Approximate values from a learned model for known or invented materials (not simulated directly).

| Crystal | Space group | Theory | C44 [GPa] |
|---|---|---|---|
| K2Pd(IO3)6 | R-3 | ML-DFT (r2SCAN) | 23 |